Zn2AsCl [R-3m, No. 166] by ML-HSEsol -> energy of formation -0.58 eV per atom